Estimated by a model fitted to DFT

Q: What does ML-r2SCAN+rVV10 give for the Au₂O₃(010) (Fdd2)/Sr₂GeSe₄(100) (Ama2) interface?
A: The work of separation is 1.6 J/m².

Q: What does ML-r2SCAN+rVV10 give for Fm-3m Pb(111) on Pnma BaCO3(001) (remark: this method failed a lab check: work of separation)?
A: The work of separation is 0.32 J/m².

Task: estimate the ML-r2SCAN+rVV10 result for the Nb₅Ge₃(110) (I4/mcm)/Mo₃Te₄(011̄2) (R3̄) interface.
Answer: work of separation 1.96 J/m²

Task: estimate the ML-r2SCAN+rVV10 result for the LiO(101̄2) (P6₃/mmc)/Cu₃AsS₄(110) (Pmn2₁) interface.
Answer: work of separation 0.66 J/m²

Q: What does ML-r2SCAN+rVV10 give for the ZrS(001) (P4/nmm)/Sc₂O₂S(0001) (P6₃/mmc) interface (remark: this method failed a lab check: work of separation)?
A: The work of separation is 0.5 J/m².

Task: estimate the ML-r2SCAN+rVV10 result for the TbHg(110) (Pm3̄m)/FeNi(001) (P4/mmm) interface.
Answer: work of separation 3.11 J/m²

Q: What does ML-r2SCAN+rVV10 give for the Ta₂AlC(0001) (P6₃/mmc)/BN(111)A (F4̄3m) interface (remark: this method failed a lab check: work of separation)?
A: The work of separation is 4.54 J/m².

Task: estimate the ML-r2SCAN+rVV10 result for the VB₂(101̄2) (P6/mmm)/TaIr₃(100) (Pm3̄m) interface.
Answer: work of separation 5.25 J/m²